Formula; Space group; Case; Theory; Remark; Result
amorphous As73Hf27 oxide; -; -; ML-r2SCAN+rVV10; a learned potential made the glass; density (d) 5.18 g/cm³
Cu2NiMn3O8; C2/m; -; ML-r2SCAN+U; -; rigidity modulus 57 GPa
ZnSnP2; I-42d; interstitial P; ML-r2SCAN with HSE06 band edges; further charges may be stable; transition level ε(0/-) measured from the VBM 1.17 eV
AlHTe; P2₁; -; ML-hybrid DFT (HSE06); -; predicted energy band gap 2.86 eV
PbO; Pbcm; Tl_Pb, under the most favorable growth conditions for the defect; ML-r2SCAN+rVV10 with HSE06 band edges; further charges may be stable; defect formation enthalpy with the Fermi energy at midgap 0.24 eV
cubic SrPd₂(111)/tetragonal CaMoO₄(101) interface; -; -; ML-r2SCAN+rVV10 with HSE06 band edges; this method failed a lab check; electron barrier height 0.31 eV
Si0.75Ge0.25/AlP0.8125Sb0.1875 on Si0.6875Ge0.3125(001); -; -; ML-HSE06 with spin–orbit coupling; this method failed a lab check; valence band offset Ev(Si₀.₇₅Ge₀.₂₅) − Ev(AlP₀.₈₁₂₅Sb₀.₁₈₇₅) 0.27 eV
Ca₆ZnMnZr₈O₂₄; R3; at a temperature of 300 K; ML-DFT (r2SCAN); -; isotopically pure κph 3.10 W/mK
Ta₂Fe₈Co₃B; Imm2; -; ML-r2SCAN, quasi-harmonic to first order; -; αV/3 at room temperature (r2SCAN) 8.8 10⁻⁶/K
CuHg₂GaS₄; I4̄; -; ML-hybrid DFT (HSE06); -; rigidity modulus 23.6 GPa
Mn₂VZnCr₁₀Rh₂; P4/mmm; -; ML-DFT (r2SCAN); -; formation energy per atom -0.03 eV per atom
Cu; Fm-3m; (110) surface; ML-RPBE; -; O adsorption energy (RPBE) 0.76 eV